Machine-learning estimates, not calculations

ML-estimated r2SCAN+rVV10 run on trigonal Sc₂C(0001)/rhombohedral NaYS₂(0001) stack (remark: this method failed a lab check: work of separation) finished: work of separation per unit area = 0.33 J/m²
ML-estimated r2SCAN+rVV10 run on cubic Pt(111)/orthorhombic SrCaGe(100) stack (remark: this method failed a lab check: work of separation) finished: work of separation per unit area = 2.01 J/m²
ML-estimated r2SCAN+rVV10 run on orthorhombic CoB(001)/cubic LuMg(100) stack finished: work of separation per unit area = 4.06 J/m²
ML-estimated r2SCAN+rVV10 run on hexagonal MgMoN₂(101̄2)/rhombohedral Ba₂BiSbO₆(011̄2) stack finished: work of separation per unit area = 0.98 J/m²
ML-estimated r2SCAN+rVV10 run on orthorhombic NbB(001)/cubic SrMg(110) stack finished: work of separation per unit area = 1.88 J/m²
ML-estimated r2SCAN+rVV10 run on cubic Cu₃Au(110)/cubic Ti₂C(110) stack finished: work of separation per unit area = 4.19 J/m²
ML-estimated r2SCAN+rVV10 run on cubic ZrMo₂(100)/cubic Ni(100) stack finished: work of separation per unit area = 4.66 J/m²
ML-estimated r2SCAN+rVV10 run on rhombohedral NiS(101̄1)/tetragonal TiAl(110) stack finished: work of separation per unit area = 3.1 J/m²
ML-estimated r2SCAN+rVV10 run on hexagonal Ti₅Si₃(101̄1)/orthorhombic Ta₃S₂(010) stack finished: work of separation per unit area = 1.84 J/m²
ML-estimated r2SCAN+rVV10 run on cubic Cr(110)/orthorhombic OsAs₂(010) stack (remark: this method failed a lab check: work of separation) finished: work of separation per unit area = 3.58 J/m²
ML-estimated r2SCAN+rVV10 run on tetragonal WSi₂(001)/cubic PtAl(110) stack finished: work of separation per unit area = 3.34 J/m²
ML-estimated r2SCAN+rVV10 run on cubic SnTe(111)/cubic Cs₂TeBr₆(111) stack finished: work of separation per unit area = 0.22 J/m²